# ML estimates for real and hypothetical materials (not first-principles results)

At the ML-r2SCAN meta-GGA level, Sr3Ga3Si2 (Pma2, no. 28) shows a plasma frequency ω_p of 2.7 eV.
At the ML-r2SCAN meta-GGA level, Y2CoAl4Rh2 (I-42m, no. 121) shows a bulk modulus of 108 GPa.
At the ML-r2SCAN+rVV10 level, amorphous Ba–Ge–S (25 at.% Ba, 44 at.% Ge and 31 at.% S) (remark: a learned potential made the glass) shows a density of 4.6 g/cm^3.
According to ML-r2SCAN+rVV10, Fr2Mg2Sb4Te7Se3 (P1, no. 1) (remark: without LO-TO splitting) has an ω_max(Γ) of 277 cm-1.
According to ML-r2SCAN+rVV10 with HSE06 band edges, orthorhombic SrN6 (113)/orthorhombic BaCu2Se2 (100) has a ΔE_v (SrN6 relative to BaCu2Se2) of -2.3 eV.
At the ML-r2SCAN+rVV10 level, Rb3Sb6TePd5 (Cmcm) shows a predicted energy gap of 0.0 eV.
According to ML-r2SCAN+rVV10, rhombohedral Zr3O (0001) on a cubic K2Te (110) substrate, coincidence cell 3 (remark: this method failed a lab check) has a work of interfacial separation of 1.0 J/m².
At the ML-r2SCAN meta-GGA level, Te and Zr on each other's sites in Zr3CTe (Pnma) (charge: 0) shows a formation energy of a pair of neighbouring anti-site defects of 5.2 eV.